Read every value below as a machine-learned estimate of what the stated method would give, not as a calculation or measurement. Some random noise has been added.

For a system consisting of the RuAl(110)/orthorhombic perovskite-type YAlO3(100) interface with sulfur at a dose of 7.9e14 cm^-2 (remark: this method failed a lab check: a work of adhesion's change between two substrates), the surrogate r2SCAN+rVV10 relaxed separation work (lower of the values for leaving the impurity on the film or on the substrate) is about 0.4 J/m2.
Modelling TiN(001) on molybdenum disilicide-type WSi2(001) with a sheet density of 4.9e14 nitrogen atoms per cm² where the two meet (remark: not checked against measurements) with surrogate DFT (r2SCAN), one finds that the relaxed work of separation (impurity left on the energetically preferred surface) is 1.2 J/m2.
We report the surrogate r2SCAN+rVV10 film-substrate work of separation (including relaxation, with the impurity remaining on the surface where it is more stable) for Tl(0001) in contact with ζ-Fe2N-type W2C(111) across an interface containing fluorine at a coverage of 0.86 ML (remark: this method has passed no lab check, and failed one on pairs that react) as about 1.1 J/m2.
The entry for CuPd(110) on spinel-type ZnGa2O4(001) with an amount of chromium equivalent to 3/4 ML where the two meet (remark: not checked against measurements) records the surrogate DFT (r2SCAN) relaxed work of separation (impurity left on the energetically preferred surface) as 2.3 J/m2.
At the surrogate DFT (r2SCAN) level, the work of separation after relaxation for Cr(110)/TaN(001) (rock salt type) with 0.20 ML of oxygen between film and substrate (remark: not checked against measurements) is 2.9 J/m2.
For an interface holding boron at 0.67 monolayer coverage between Ag(001) and Sr-terminated orthorhombic perovskite-type SrHfO3(010) (remark: not checked against measurements), we find the surrogate DFT (r2SCAN) relaxed separation work (lower of the values for leaving the impurity on the film or on the substrate) to be 1.9 J/m2.
Surrogate DFT (r2SCAN) puts the relaxed work of separation for K2NiF4-type Sr2TiO4(001) coated with Sb(0001), with titanium at a coverage of 1.14 ML at the boundary (remark: not checked against measurements) at 1.0 J/m2.
Surrogate r2SCAN+rVV10 puts the interfacial work of separation for a film of Ir(111) on O-terminated delafossite-type PtCoO2(0001) with a sheet density of 1.0e15 carbon atoms per cm² at the interface (remark: this method has passed no lab check, and failed one on pairs that react) at 1.44 J/m2.
With exchange and correlation described by surrogate DFT (r2SCAN), the relaxed work of separation (cost per unit area of detaching the film, with the impurity on the more favourable face) for the Sn(100)/β-YF3-type YF3(010) junction incorporating carbon at 0.42 monolayer coverage (remark: not checked against measurements) is 0.00 J/m2.
At the surrogate DFT (r2SCAN) level, the relaxed work of separation for the Co(0001)/molybdenum disilicide-type MoSi2(001) interface after the addition of 13.0 atoms of fluorine per square nanometre (remark: not checked against measurements) is 0.2 J/m2.
Surrogate DFT (r2SCAN) predicts the relaxed film-substrate work of separation for the Na(110)/fluorite-type SrF2(111) stack with an amount of sulfur equivalent to 1 ML between the layers (remark: not checked against measurements) to be 0.2 J/m2.
With the surrogate DFT (r2SCAN) functional, the relaxed work of separation (impurity left on the energetically preferred surface) for rock salt-type NaCl(001) coated with Au(001), with 6.5 atoms of hydrogen per square nanometre at the boundary (remark: not checked against measurements) works out to 0.2 J/m2.
The surrogate DFT (r2SCAN) prediction for the film-substrate work of separation (including relaxation, with the impurity remaining on the surface where it is more stable) of a film of TiN(001) on Ti-terminated 211 MAX-type Ti2AlC(0001) with 0.32 ML of oxygen at the interface (remark: not checked against measurements) is about 0.9 J/m2.
For the relaxed adhesion energy (work per area to split the interface, minimized over which surface keeps the impurity) of the interface between Bi(0001) and V-terminated 211 MAX-type V2AlC(0001) containing boron at a dose of 9.6e14 cm^-2 (remark: not checked against measurements), surrogate DFT (r2SCAN) yields 1.3 J/m2.
Going by surrogate r2SCAN+rVV10, the interfacial work of separation for TiN(001) on TiO2(100) (rutile type) with hydrogen at an areal density of 13.6 nm^-2 between them (remark: this method failed a lab check: a work of adhesion's change between two substrates) should be 0.5 J/m2.
Next is Os(0001) bonded to fluorite-type PbF2(110) with oxygen at a dose of 1.1e15 cm^-2 in between (remark: not checked against measurements), where surrogate DFT (r2SCAN) puts the work of adhesion (energy per area to part the interface into relaxed surfaces, leaving the impurity where the energy is lower) at about 0.00 J/m2.
The surrogate DFT (r2SCAN) number for the work of separation (relaxed, with the impurity staying on whichever surface gives the lower energy) of the Ag(111)/Ta-terminated aluminium diboride-type TaB2(0001) stack with fluorine at 10.4 atoms per nm² between the layers (remark: not checked against measurements) is 0.3 J/m2.
What does surrogate DFT (r2SCAN) give for the relaxed work of separation of Mo(110)/FeSi-type CoSi(110) with an amount of manganese equivalent to 0.75 ML between film and substrate (remark: not checked against measurements)? 4.47 J/m2.
